LaBiAl2O6 (Cmc21), Zn on Al's site / ML-HSE06 hybrid DFT (remark: further charges may be stable) / E(+/0) - E_VBM 0.24 eV